Surrogate-model predictions

ML-HSE06 predicts that a C–Li defect pair (C_O–Li_Si) in orthorhombic Si2N2O [Cmc2_1, No. 36] has a complex binding energy for neutral pair from neutral constituents (isolated defects minus complex) of 3.34 eV.

surrogate r2SCAN predicts that the vanadium–vacancy pair moving on the Si sublattice in 4H-SiC (q = 0) has a migration barrier of 5.05 eV.

estimated HSE06 gives a nitrogen divacancy (V_N–V_N) in wurtzite AlN (remark: shallow levels aren't counted) a (4+/5+) CTL above the VBM of 0.03 eV.

ML-predicted HSE06 gives the As–vacancy pair moving on the O sublattice in corundum Al2O3 (q = +1) a migration barrier of 2.96 eV.